# Machine-learning estimates for known or invented materials (not calculations)

ML-DFT (r2SCAN) run on (112) Pd₃Pt₃In₂ surface (P4̄m2) finished: surface energy = 1.42 J m-2
ML-hybrid DFT (HSE06) run on (100) Ag₃CoF₆ surface (P2₁/c), from the bulk band edges finished: VBM depth below vacuum = 7.69 eV
ML-r2SCAN+rVV10 run on amorphous Hf67La24Si9 oxide (remark: a learned potential made the glass) finished: elastic modulus = 118 GPa
ML-RPBE run on (112) NiPd₆Sb surface (P4/nmm) finished: RPBE adsorption energy of CO = -1.54 eV
ML-DFT (LDA) run on Mg₃Zn₃NiPdPt₂ (C2/c), neutral zinc vacancy (V_Zn), Zn-rich finished: defect formation enthalpy ΔH_f = 1.28 eV
ML-DFT (PBEsol) run on Sc₂NiPd₅S₈ (Pmmm) finished: shear modulus μ = 32.4 GPa
ML-r2SCAN+rVV10 run on P-62m Pd2Si(11-21) on P63/mmc Ru(0001), fit 2 (remark: this method failed a lab check) finished: work per unit area to separate the interface into two free surfaces = 4.07 J m-2
ML-HSE06 + spin-orbit coupling run on interface of In₀.₈₁₂₅Al₀.₁₈₇₅P with In₀.₄₃₇₅Al₀.₃₇₅Ga₀.₁₈₇₅As, pseudomorphic on InP(110) (remark: this method failed a lab check) finished: valence band offset ΔE_v (positive if lower in In₀.₄₃₇₅Al₀.₃₇₅Ga₀.₁₈₇₅As) = -0.33 eV
ML-r2SCAN+rVV10 run on Cs₂BeGeTe₄ (Fddd) finished: bulk modulus B = 14.2 GPa
ML-DFT (r2SCAN) run on Ta₄InGeB₂ (P6̄m2) finished: ω_p = 3.78 eV
ML-r2SCAN+rVV10 with HSE06 band edges run on Pm-3m NbO(110) on Fm-3m BaS(100) (remark: this method failed a lab check) finished: n-SBH = 0.18 eV
ML-DFT (r2SCAN) run on Au₃Zr deposited on amorphous SiO₂ (remark: a learned potential made the glass) finished: unrelaxed W_sep = 0.48 J m-2